1. In<sub>0.0625</sub>Ga<sub>0.9375</sub>As<sub>0.25</sub>P<sub>0.75</sub>/AlP heterojunction, pseudomorphic on GaAs(110): ML-HSE06+SOC estimated E<sub>g</sub>(In<sub>0.0625</sub>Ga<sub>0.9375</sub>As<sub>0.25</sub>P<sub>0.75</sub>) 1.7 eV
2. GaAs<sub>1−x</sub>P<sub>x</sub> (x = 0.8125)/In<sub>x</sub>Ga<sub>1−x</sub>As (x = 0.625) heterojunction, pseudomorphic on GaAs(001): ML-HSE06+SOC estimated E<sub>g</sub>(GaAs<sub>0.1875</sub>P<sub>0.8125</sub>) 1.7 eV
3. Si<sub>1−x</sub>Ge<sub>x</sub> (x = 0.28125)/Si<sub>0.59375</sub>Ge<sub>0.28125</sub>Sn<sub>0.125</sub> heterojunction, pseudomorphic on Si<sub>0.25</sub>Ge<sub>0.75</sub>(110): ML-HSE06+SOC estimated E<sub>g</sub>(Si<sub>0.71875</sub>Ge<sub>0.28125</sub>) 0.9 eV
4. In<sub>0.375</sub>Al<sub>0.4375</sub>Ga<sub>0.1875</sub>As<sub>0.4375</sub>Sb<sub>0.5625</sub>/AlSb heterojunction, pseudomorphic on GaSb(001): ML-HSE06+SOC estimated E<sub>g</sub>(In<sub>0.375</sub>Al<sub>0.4375</sub>Ga<sub>0.1875</sub>As<sub>0.4375</sub>Sb<sub>0.5625</sub>) 0.9 eV
5. GaSb/In<sub>0.0625</sub>Al<sub>0.1875</sub>Ga<sub>0.75</sub>Sb heterojunction, pseudomorphic on GaSb(001): ML-HSE06+SOC estimated E<sub>g</sub>(GaSb) 0.6 eV
6. MgS/Zn<sub>0.6875</sub>Cd<sub>0.3125</sub>S<sub>0.25</sub>Te<sub>0.75</sub> heterojunction, pseudomorphic on GaAs(001): ML-HSE06+SOC estimated E<sub>g</sub>(MgS) 4.6 eV
7. In0.125Ga0.875As0.5625Sb0.4375/InAs0.5Sb0.5 on In0.0625Ga0.9375As(110): ML-HSE06+SOC estimated E<sub>g</sub>(In<sub>0.125</sub>Ga<sub>0.875</sub>As<sub>0.5625</sub>Sb<sub>0.4375</sub>) 0.6 eV
8. In0.5625Al0.25Ga0.1875As/In0.375Al0.625As0.5Sb0.5 on In0.125Al0.875As(001): ML-HSE06+SOC estimated E<sub>g</sub>(In<sub>0.5625</sub>Al<sub>0.25</sub>Ga<sub>0.1875</sub>As) 1.1 eV
9. In<sub>0.25</sub>Al<sub>0.625</sub>Ga<sub>0.125</sub>Sb/AlP heterojunction, pseudomorphic on InP(001): ML-HSE06+SOC estimated E<sub>g</sub>(In<sub>0.25</sub>Al<sub>0.625</sub>Ga<sub>0.125</sub>Sb) 0.8 eV
10. GaAs<sub>1−x</sub>P<sub>x</sub> (x = 0.875)/GaAs<sub>1−x</sub>P<sub>x</sub> (x = 0.8125) heterojunction, pseudomorphic on In<sub>0.625</sub>Al<sub>0.375</sub>P(110): ML-HSE06+SOC estimated E<sub>g</sub>(GaAs<sub>0.125</sub>P<sub>0.875</sub>) 1.3 eV
11. In<sub>0.1875</sub>Al<sub>0.5</sub>Ga<sub>0.3125</sub>P/Al<sub>0.375</sub>Ga<sub>0.625</sub>As<sub>0.875</sub>P<sub>0.125</sub> heterojunction, pseudomorphic on GaAs(110): ML-HSE06+SOC estimated E<sub>g</sub>(In<sub>0.1875</sub>Al<sub>0.5</sub>Ga<sub>0.3125</sub>P) 2.1 eV
12. In0.125Al0.6875Ga0.1875N/In0.375Ga0.625N on AlN(10−10): ML-HSE06+SOC estimated E<sub>g</sub>(In<sub>0.125</sub>Al<sub>0.6875</sub>Ga<sub>0.1875</sub>N) 3.9 eV
13. Al0.25Ga0.75P/Al0.5Ga0.5P on GaP(001): ML-HSE06+SOC estimated E<sub>g</sub>(Al<sub>0.25</sub>Ga<sub>0.75</sub>P) 2.2 eV
14. In<sub>x</sub>Ga<sub>1−x</sub>As (x = 0.375)/In<sub>0.25</sub>Al<sub>0.5625</sub>Ga<sub>0.1875</sub>As heterojunction, pseudomorphic on InP(001): ML-HSE06+SOC estimated E<sub>g</sub>(In<sub>0.375</sub>Ga<sub>0.625</sub>As) 0.6 eV
15. In<sub>0.9375</sub>Al<sub>0.0625</sub>As<sub>0.375</sub>P<sub>0.625</sub>/InP heterojunction, pseudomorphic on In<sub>0.1875</sub>Al<sub>0.8125</sub>As<sub>0.8125</sub>Sb<sub>0.1875</sub>(001): ML-HSE06+SOC estimated E<sub>g</sub>(In<sub>0.9375</sub>Al<sub>0.0625</sub>As<sub>0.375</sub>P<sub>0.625</sub>) 1.1 eV
16. AlAs/In<sub>0.125</sub>Al<sub>0.875</sub>As<sub>0.375</sub>P<sub>0.625</sub> heterojunction, pseudomorphic on GaAs(110): ML-HSE06+SOC estimated E<sub>g</sub>(AlAs) 2.0 eV
17. AlP<sub>1−x</sub>Sb<sub>x</sub> (x = 0.0625)/In<sub>x</sub>Al<sub>1−x</sub>P (x = 0.3125) heterojunction, pseudomorphic on GaAs(001): ML-HSE06+SOC estimated E<sub>g</sub>(AlP<sub>0.9375</sub>Sb<sub>0.0625</sub>) 1.7 eV
18. GaSb/Ge heterojunction, pseudomorphic on GaAs(001): ML-HSE06+SOC estimated E<sub>g</sub>(GaSb) 0.46 eV
19. ZnSe0.6875Te0.3125/Hg0.375Zn0.625S0.5625Se0.4375 on GaAs(001): ML-HSE06+SOC estimated E<sub>g</sub>(ZnSe<sub>0.6875</sub>Te<sub>0.3125</sub>) 1.8 eV
20. AlSb/In0.125Ga0.875Sb on InP(110): ML-HSE06+SOC estimated E<sub>g</sub>(AlSb) 0.9 eV
21. In0.0625Ga0.9375P0.6875Sb0.3125/MgS0.8125Se0.1875 on GaAs(001): ML-HSE06+SOC estimated E<sub>g</sub>(In<sub>0.0625</sub>Ga<sub>0.9375</sub>P<sub>0.6875</sub>Sb<sub>0.3125</sub>) 1.5 eV
22. In<sub>0.625</sub>Al<sub>0.3125</sub>Ga<sub>0.0625</sub>As/MgSe heterojunction, pseudomorphic on InP(001): ML-HSE06+SOC estimated E<sub>g</sub>(In<sub>0.625</sub>Al<sub>0.3125</sub>Ga<sub>0.0625</sub>As) 1.0 eV
23. Hg<sub>x</sub>Mg<sub>1−x</sub>Te (x = 0.6875)/Hg<sub>0.5</sub>Mg<sub>0.5</sub>S<sub>0.25</sub>Te<sub>0.75</sub> heterojunction, pseudomorphic on CdTe(001): ML-HSE06+SOC estimated E<sub>g</sub>(Hg<sub>0.6875</sub>Mg<sub>0.3125</sub>Te) 0.48 eV
24. Al<sub>0.125</sub>Ga<sub>0.875</sub>As<sub>0.5625</sub>Sb<sub>0.4375</sub>/In<sub>0.875</sub>Al<sub>0.125</sub>As<sub>0.1875</sub>P<sub>0.8125</sub> heterojunction, pseudomorphic on In<sub>0.25</sub>Ga<sub>0.75</sub>As(110): ML-HSE06+SOC estimated E<sub>g</sub>(Al<sub>0.125</sub>Ga<sub>0.875</sub>As<sub>0.5625</sub>Sb<sub>0.4375</sub>) 1.0 eV
25. CdTe/CdS<sub>0.125</sub>Se<sub>0.125</sub>Te<sub>0.75</sub> heterojunction, pseudomorphic on CdTe(001): ML-HSE06+SOC estimated E<sub>g</sub>(CdTe) 1.3 eV
26. Hg<sub>0.3125</sub>Mg<sub>0.6875</sub>S<sub>0.75</sub>Se<sub>0.1875</sub>Te<sub>0.0625</sub>/Al<sub>x</sub>Ga<sub>1−x</sub>Sb (x = 0.875) heterojunction, pseudomorphic on GaAs<sub>0.8125</sub>P<sub>0.1875</sub>(001): ML-HSE06+SOC estimated E<sub>g</sub>(Hg<sub>0.3125</sub>Mg<sub>0.6875</sub>S<sub>0.75</sub>Se<sub>0.1875</sub>Te<sub>0.0625</sub>) 2.0 eV
27. Ge/Al<sub>x</sub>Ga<sub>1−x</sub>Sb (x = 0.8125) heterojunction, pseudomorphic on InP(001): ML-HSE06+SOC estimated E<sub>g</sub>(Ge) 0.28 eV
28. MgS0.5625Te0.4375/Zn0.4375Hg0.3125Mg0.25S0.375Se0.625 on InAs(001): ML-HSE06+SOC estimated E<sub>g</sub>(MgS<sub>0.5625</sub>Te<sub>0.4375</sub>) 2.9 eV
29. Zn<sub>x</sub>Cd<sub>1−x</sub>Se (x = 0.1875)/Zn<sub>0.0625</sub>Cd<sub>0.3125</sub>Mg<sub>0.625</sub>Se heterojunction, pseudomorphic on GaAs(001): ML-HSE06+SOC estimated E<sub>g</sub>(Zn<sub>0.1875</sub>Cd<sub>0.8125</sub>Se) 1.4 eV
30. Al<sub>x</sub>Ga<sub>1−x</sub>Sb (x = 0.5625)/In<sub>0.6875</sub>Al<sub>0.125</sub>Ga<sub>0.1875</sub>As<sub>0.1875</sub>P<sub>0.8125</sub> heterojunction, pseudomorphic on In<sub>0.75</sub>Al<sub>0.25</sub>As(001): ML-HSE06+SOC estimated E<sub>g</sub>(Al<sub>0.5625</sub>Ga<sub>0.4375</sub>Sb) 1.1 eV
31. GaAs/GaAs0.875P0.125 on GaP(001): ML-HSE06+SOC estimated E<sub>g</sub>(GaAs) 1.4 eV
32. GaAs/GaAs0.625P0.375 on AlAs(110): ML-HSE06+SOC estimated E<sub>g</sub>(GaAs) 1.3 eV